These calculated values have been blurred a little, so none is exact.

Evaluating the association energy (Si$_{\mathrm{Zr}}^{+1}$ + Ti$_{\mathrm{Zr}}^{0}$ -> (Si$_{\mathrm{Zr}}$–Ti$_{\mathrm{Zr}}$)$^{+1}$, isolated defects minus complex) for a Ti–Si defect pair (Ti$_{\mathrm{Zr}}$–Si$_{\mathrm{Zr}}$) in monoclinic ZrO$_2$ (P2$_1$/c) with approximate HSE06 hybrid DFT gives about 0.4 eV.
For the association energy (Fe$_{\mathrm{Ga}}^{0}$ + Li$_{\mathrm{i}}^{+1}$ -> (Fe$_{\mathrm{Ga}}$–Li$_{\mathrm{i}}$)$^{+1}$, isolated defects minus complex) of Fe on Ga's site next to interstitial Li in β-Ga2O3 (C2/m), approximate PBE0 yields -0.03 eV.
Within approximate r2SCAN meta-GGA, the association energy (Ge$_{\mathrm{Al}}^{-3}$ + Y$_{\mathrm{Al}}^{0}$ -> (Ge$_{\mathrm{Al}}$–Y$_{\mathrm{Al}}$)$^{-3}$, isolated defects minus complex) for Ge on Al's site next to Y on Al's site in α-Al2O3 (R-3c) (remark: Ge_Al–Y_Al(-3) may not be converged; some electrons of Ge_Al–Y_Al(-3) may be the host's own; some electrons of Ge_Al(-3) may be the host's own) comes to about 0.82 eV.
For an O–Ta defect pair (O$_{\mathrm{i}}$–Ta$_{\mathrm{Zr}}$) in monoclinic ZrO$_2$, the association energy (Ta$_{\mathrm{Zr}}^{+1}$ + O$_{\mathrm{i}}^{+1}$ -> (Ta$_{\mathrm{Zr}}$–O$_{\mathrm{i}}$)$^{+2}$, isolated defects minus complex) at the approximate PBE0 level of theory is 0.13 eV.
As for a Li–vacancy defect pair (Li$_{\mathrm{i}}$–V$_{\mathrm{Si}}$) in low quartz (SiO$_2$) (remark: v_Si(-3) may not be converged), the association energy (V$_{\mathrm{Si}}^{-3}$ + Li$_{\mathrm{i}}^{+1}$ -> (V$_{\mathrm{Si}}$–Li$_{\mathrm{i}}$)$^{-2}$, isolated defects minus complex) with approximate r2SCAN meta-GGA comes out at about 5.0 eV.
Our approximate r2SCAN meta-GGA estimate of the association energy (V$_{\mathrm{O}}^{+1}$ + H$_{\mathrm{i}}^{-1}$ -> (V$_{\mathrm{O}}$–H$_{\mathrm{i}}$)$^{0}$, isolated defects minus complex) for a H–vacancy defect pair (H$_{\mathrm{i}}$–V$_{\mathrm{O}}$) in monoclinic ZrO$_2$ (remark: the atom fills the vacancy) is 1.8 eV.
The approximate HSE06 hybrid DFT prediction for the association energy (E$_F$ at the CBM, isolated defects minus complex) of a C–C defect pair (C$_{\mathrm{N}}$–C$_{\mathrm{Ga}}$) in alpha-GaN is 1.26 eV.
For an O–F defect pair (O$_{\mathrm{i}}$–F$_{\mathrm{O}}$) in A-La$_2$O$_3$ (remark: the host may rearrange around F_O–O_i(+1)), the association energy (F$_{\mathrm{O}}^{+1}$ + O$_{\mathrm{i}}^{0}$ -> (F$_{\mathrm{O}}$–O$_{\mathrm{i}}$)$^{+1}$, isolated defects minus complex) at the approximate r2SCAN meta-GGA level of theory is about -0.26 eV.
For the association energy (C$_{\mathrm{O}}^{-2}$ + Nb$_{\mathrm{Hf}}^{-1}$ -> (C$_{\mathrm{O}}$–Nb$_{\mathrm{Hf}}$)$^{-3}$, isolated defects minus complex) for a Nb–C defect pair (Nb$_{\mathrm{Hf}}$–C$_{\mathrm{O}}$) in m-HfO$_2$, the approximate HSE06 hybrid DFT value is about -0.7 eV.
Within the approximate HSE06 hybrid DFT approximation, the association energy (Y$_{\mathrm{Hf}}^{-1}$ + V$_{\mathrm{O}}^{-2}$ -> (Y$_{\mathrm{Hf}}$–V$_{\mathrm{O}}$)$^{-3}$, isolated defects minus complex) for a vacancy–Y defect pair (V$_{\mathrm{O}}$–Y$_{\mathrm{Hf}}$) in HfZrO$_4$ (Pc, an ordered alloy) takes the value about -0.3 eV.
Method: approximate PBE0; property: association energy (C$_{\mathrm{B}}^{+1}$ + H$_{\mathrm{i}}^{-1}$ -> (C$_{\mathrm{B}}$–H$_{\mathrm{i}}$)$^{0}$, isolated defects minus complex); structure: C on B's site next to interstitial H in h-BN (P63/mmc); value: about 2.61 eV.
At the approximate PBE0 level, the association energy (V$_{\mathrm{O}}^{0}$ + V$_{\mathrm{Si}}^{-4}$ -> (V$_{\mathrm{O}}$–V$_{\mathrm{Si}}$)$^{-4}$, isolated defects minus complex) for a silicon–oxygen divacancy (V$_{\mathrm{Si}}$–V$_{\mathrm{O}}$) in hafnon (HfSiO$_4$) (remark: the host may rearrange around v_O–v_Si(-4); v_O–v_Si(-4) may not be converged; v_O–v_Si can rearrange into a lower defect; v_Si(-4) may not be converged; v_Si can rearrange into a lower defect) is -0.09 eV.
For a S–C defect pair (S$_{\mathrm{N}}$–C$_{\mathrm{N}}$) in wurtzite AlN, the association energy (C$_{\mathrm{N}}^{+1}$ + S$_{\mathrm{N}}^{+1}$ -> (C$_{\mathrm{N}}$–S$_{\mathrm{N}}$)$^{+2}$, isolated defects minus complex) at the approximate HSE06 hybrid DFT level of theory is 0.1 eV.
The value we adopt for the approximate r2SCAN meta-GGA association energy (Cl$_{\mathrm{O}}^{+1}$ + Ge$_{\mathrm{Ga}}^{+1}$ -> (Cl$_{\mathrm{O}}$–Ge$_{\mathrm{Ga}}$)$^{+2}$, isolated defects minus complex) of Cl on O's site next to Ge on Ga's site in beta-Ga2O3 (C2/m) is about -1.03 eV.
